Estimates, from a fitted model

# ML-estimated transverse acoustic velocity [km/s]; ML-estimated Debye temperature [K]; ML-estimated volume per atom [Å³]; ML-estimated melting point [K]; ML-estimated ΔH_f [eV/atom]
Zn0.8Co0.2 is 2.69 350 14.16 970 -0.11
Cu3H12N8S12 is 2.02 260 13.82 430 0.05
KI0.98Gd0.02 is 1.39 130 44.4 940 -1.69
CaIr3 is 2.30 240 16.92 2000 -0.31
KNb2Nd6O17Ta is 3.09 400 14.11 2100 -3.43
CInNTi3 is 4.34 560 12.95 2200 -1.13
LiScTe2 is 2.14 230 25.8 1500 -1.36
Zn2.99Te0.01Sb2 is 1.81 210 23.9 910 -0.12
C2Ca2Cl4NiO20 is 2.60 350 13.14 660 -0.88
Ba4CoNbS9Tm is 2.37 250 25.0 1600 -1.90
Mg3Sr2 is 2.51 270 33.3 910 -0.08
CoGeO7Ti2 is 3.90 560 11.05 1600 -2.56
LiBiIrO is 1.81 210 16.09 1300 -0.89
Br9IrK5 is 1.28 130 33.3 710 -1.46
Rb3SiTe3 (C2/c) is 1.40 130 40.2 920 -0.99
LuNi0.93Co0.07Sb is 2.58 310 19.95 1700 -0.89
AsBaCsSe4 is 1.35 140 33.8 950 -1.12
CrCu2 is 2.59 370 12.49 1400 0.09
Ag3As2Na3 is 1.67 200 22.8 900 -0.30
tetragonal C3Zr5 (No. 140) is 3.91 480 15.80 2800 -0.92
Nb2Si is 3.93 480 16.25 2700 -0.61
Co2Se3 (R-3) is 2.54 320 16.58 1200 -0.37
HfMgV is 2.42 280 19.46 1500 0.02
Sc0.7Ga1.3O3 is 4.20 620 10.70 2000 -2.86